{"compound": "Ti2HgN", "space_group": "P63/mmc", "system": "(0001) surface", "method": "ML-r2SCAN", "surface energy per unit area [J/m2]": 1.77}
{"compound": "Si–As–Se–S glass (15 at.% Si, 10 at.% As, 17 at.% Se and 58 at.% S)", "method": "an ML model of a learned potential", "density [g/cm^3]": 2.41}
{"compound": "Na–Si–Te glass (12 at.% Na, 19 at.% Si and 69 at.% Te)", "method": "ML-r²SCAN+rVV10", "remark": "a learned potential made the glass", "ΔEf [eV/atom]": -0.07}
{"compound": "La3Ni gate electrode on Al2O3", "method": "ML-r2SCAN", "remark": "a learned potential made the glass", "ideal work of separation with unrelaxed surfaces [J/m2]": 3.12}
{"compound": "hexagonal Ca2Al6GaSn", "space_group": "P-62m", "method": "ML-r2SCAN", "shear modulus μ [GPa]": 24.6}
{"compound": "orthorhombic Cd7Ga3Sb3S7", "space_group": "Pmm2", "method": "ML-GW (G0W0 from r²SCAN)", "predicted VBM–CBM gap [eV]": 0.91}
{"compound": "tetragonal LiNb4Ir3RhPb", "space_group": "I-4m2", "method": "ML-r2SCAN", "ωp [eV]": 3.09}
{"compound": "DyGa3", "space_group": "R-3m", "method": "ML-r2SCAN", "ωp [eV]": 3.94}
{"compound": "orthorhombic Ta2Pt3Se8", "space_group": "Pbam", "system": "Nd dopant on a Pt site", "method": "ML-DD-RSH-CAM", "remark": "further charges may be stable; 4f levels left out", "(0/+1) thermodynamic transition level above the valence band edge [eV]": 0.98}
{"compound": "single-layer BiOI contacted by NbSe2", "method": "ML-r²SCAN+rVV10 with HSE06 band edges", "remark": "this method failed a lab check", "n-type SBH [eV]": 0.89}
{"compound": "amorphous Ti55Hf45 oxynitride with 13% N", "method": "ML-r²SCAN with HSE06's shift", "remark": "a learned potential made the glass; this method failed a lab check", "predicted Tauc-plot optical bandgap [eV]": 3.59}
{"compound": "β-Ga0.75Al1.25O3–β-In0.5Al0.5GaO3 heterointerface, (−201) orientation, at the in-plane lattice constant of β-Al0.25Ga1.75O3", "method": "an ML model of a dielectric-dependent hybrid+SOC", "remark": "this method failed a lab check", "ΔEv (β-Al1.25Ga0.75O3 relative to β-Al0.5In0.5GaO3) [eV]": -0.69}
{"compound": "Ga–Al–Se glass (26 at.% Ga, 6 at.% Al and 68 at.% Se)", "method": "ML-r²SCAN with HSE06's shift", "remark": "a learned potential made the glass; this method failed a lab check", "predicted Tauc-plot optical bandgap [eV]": 1.60}
{"compound": "tetragonal C4H12AuN", "space_group": "P4/nmm", "method": "ML-r2SCAN", "ΔEf [eV/atom]": -0.10}
{"compound": "MgTe0.25S0.75–InP heterointerface, (001) orientation, at the in-plane lattice constant of AlAs0.5625P0.4375", "method": "ML-HSE06+SOC", "remark": "this method failed a lab check", "ΔEc (InP relative to MgS0.75Te0.25) [eV]": -0.61}
{"compound": "monolayer GaTe on TiTe2", "method": "ML-r²SCAN+rVV10", "work of separation without relaxation [J/m2]": 0.24}
{"compound": "monoclinic Ac2Ag2Se3S", "space_group": "Cm", "system": "300 K", "method": "ML-r2SCAN", "lattice thermal conductivity κ_pure of isotopically pure material [W m-1 K-1]": 0.86}
{"compound": "interface between Al0.8Sc0.2O1.5 and single-layer MoSe2", "method": "ML-r²SCAN with hybrid band edges", "remark": "a learned potential made the glass; this method failed a lab check", "conduction band discontinuity (Al0.8Sc0.2O1.5 minus MoSe2) [eV]": 1.99}
{"compound": "monoclinic KLiMnO2", "space_group": "C2/m", "method": "ML-r²SCAN+U", "CBM effective mass [m_e]": 0.48}
{"compound": "vivianite (Fe3(PO4)2·8H2O)", "method": "ML-r²SCAN+U+rVV10", "remark": "without LO-TO splitting", "ω_max(Γ) [cm⁻¹]": 3680}
{"compound": "hexagonal Au2SiP", "space_group": "P6/mmm", "method": "ML-r2SCAN", "ωp [eV]": 6.14}
{"compound": "C2/c Y2SiO5(20-1) on P2/c YTaO4(11-1)", "method": "ML-r²SCAN+rVV10", "remark": "this method failed a lab check", "work of separation W_sep [J/m2]": 1.63}
{"compound": "LiNbO2 (0001) (P6_3/mmc) deposited on La2SiO5 (010) (P2_1/c)", "method": "ML-r²SCAN+rVV10 with HSE06 band edges", "ΔEv (LiNbO2 relative to La2SiO5) [eV]": 4.07}
{"compound": "Zn(0001) on Sb2O3(100) (valentinite structure)", "method": "ML-r²SCAN+rVV10 with HSE06 band edges", "n-type SBH [eV]": 1.14}
{"compound": "CrB/BeTe (110) stack", "method": "ML-r2SCAN", "interfacial energy σ [J/m2]": 2.46}
{"compound": "triclinic Na18Hf4Ti2O21", "space_group": "P-1", "system": "(1-11)-oriented surface, from the bulk band edges", "method": "ML-r2SCAN", "E_vac − E_VBM [eV]": 4.22}
{"compound": "MgMn2F6", "space_group": "P-31m", "method": "ML-r²SCAN+U and HSE06", "static relative permittivity": 6.8}
{"compound": "PtGe (001) (Pnma) grown on Ni3Sn4 (100) (C2/m)", "method": "ML-r²SCAN+rVV10", "remark": "this method failed a lab check", "work of separation W_sep [J/m2]": 2.51}
{"compound": "orthorhombic OsRh2Bi3", "space_group": "Cmmm", "system": "(131)-oriented surface", "method": "ML-RPBE", "H adsorption energy (RPBE) [eV]": -0.36}
{"compound": "trigonal Na2ZrN2", "space_group": "P-3m1", "method": "ML-r2SCAN", "remark": "without LO-TO splitting", "ω_max(Γ) [cm⁻¹]": 544}
{"compound": "orthorhombic La2RuC10", "space_group": "Pbam", "method": "ML-r2SCAN", "B0 [GPa]": 148}
{"compound": "cubic CrFeRhSi", "space_group": "F-43m", "method": "ML-r2SCAN", "direction-averaged coefficient of linear thermal expansion (CLTE) at 300 K [ppm/°C]": 9.6}